{"formula": "Li₂BaPt₃", "sg": "P6/mmm", "case": "neutral Li-site vacancy (VLi), Li-rich", "xc": "ML-r²SCAN", "defect formation energy [eV]": 1.23}
{"formula": "NaMgGaTe₃", "sg": "C222₁", "xc": "ML-r²SCAN", "energy of formation [eV per atom]": -0.82}
{"formula": "(100)-oriented Y₁₀Hf₅Al surface", "sg": "Fmm2", "xc": "ML-r²SCAN", "work function [eV]": 3.09}
{"formula": "Hg₃TeSe₂", "sg": "C2", "xc": "ML-r²SCAN", "static permittivity": 22.8}
{"formula": "a-SiO₂-Al₂O₃-ZnO (molar ratio 69.6:10.5:19.9)", "xc": "ML-r²SCAN with HSE06's shift", "remark": "a learned potential made the glass; this method failed a lab check", "predicted Tauc gap [eV]": 5.19}
{"formula": "NaGaH₄", "sg": "I4₁/a", "xc": "ML-r²SCAN+rVV10", "bulk modulus [GPa]": 22.3}
{"formula": "a-SiO₂-Y₂O₃ (molar ratio 67.5:32.5)", "xc": "an ML model of a learned potential", "density [g/cm³]": 3.81}
{"formula": "Ti₄Mo₃Pd", "sg": "Pmmm", "xc": "ML-r²SCAN", "bulk modulus [GPa]": 178}
{"formula": "CuScTe₃", "sg": "P2₁/m", "xc": "ML-r²SCAN+rVV10", "plasma frequency [eV]": 2.39}
{"formula": "Ga2S5", "sg": "C2/m", "xc": "ML-r²SCAN+rVV10", "shear modulus [GPa]": 16.1}
{"formula": "amorphous Y₀.₇Sr₀.₃O₁.₃₅/GaN heterojunction", "xc": "ML-r²SCAN with hybrid band edges", "remark": "a learned potential made the glass; this method failed a lab check", "electron barrier [eV]": 1.43}
{"formula": "Hf3Ba on amorphous SiO2", "xc": "ML-r²SCAN", "remark": "a learned potential made the glass; this method failed a lab check", "effective work function [eV]": 2.82}
{"formula": "(001)-oriented Mg₂TeO₅ surface", "sg": "C2/c", "xc": "ML-r²SCAN+rVV10", "surface energy [J/m²]": 1.48}
{"formula": "Au alloyed with Hg (T = 600 K)", "xc": "ML-r²SCAN", "free energy of segregation to grain boundaries [eV]": -0.26}
{"formula": "Sn₂O₃", "sg": "R3̄", "case": "Zn interstitial (Znᵢ)", "xc": "an ML model of the study of a defect (r²SCAN+rVV10, against HSE06's band edges)", "remark": "further charges may be stable", "defect's formation energy in mid-gap, under the growth that favours it [eV]": 2.15}
{"formula": "Li4TiCu2Br8", "sg": "C2/m", "xc": "ML-r²SCAN", "mean electron mass [electron masses]": 7.1}